Neural-network predictions (not first-principles results).

crystal; symmetry; theory; result
ReNaP2O7; P21; ML-r²SCAN+U shifted to the HSE06 gap; birefringence at 589 nm 0.116
CrYb2F4; I4/mmm; ML-r²SCAN+U; spin polarisation of current 36 %